Machine-learning estimates, not calculations

ML-r²SCAN+rVV10 run on fcc Au(111)/orthorhombic CoB(001) interface finished: work of separation = 3.11 J/m²
ML-r²SCAN+rVV10 run on I41/amd YSi2(103) on Fm-3m Rh(111) finished: work of separation = 4 J/m²
ML-r²SCAN+rVV10 run on monoclinic Pt3Si(10-1)/hexagonal ScB2(10-11) interface finished: work of separation = 3.46 J/m²
ML-r²SCAN+rVV10 run on orthorhombic AlGaN2(100) [wurtzite (11-20)]/Ruddlesden-Popper Ca3Ti2O7(110) interface finished: work of separation = 2.59 J/m²
ML-r²SCAN+rVV10 run on tetragonal WB(001)/tetragonal Mo2B(101) interface finished: work of separation = 4.96 J/m²
ML-r²SCAN+rVV10 run on rhombohedral AgScO2(0001)/cubic CaF2(111) interface finished: work of separation = 0.42 J/m²
ML-r²SCAN+rVV10 run on tetragonal CoGa3(111)/orthorhombic SrSn(010) interface finished: work of separation = 1.16 J/m²
ML-r²SCAN+rVV10 run on Al-terminated Ti2AlC(0001)/Y(0001) interface (remark: this method has passed no lab check, and failed one on pairs that react) finished: work of separation = 2.67 J/m²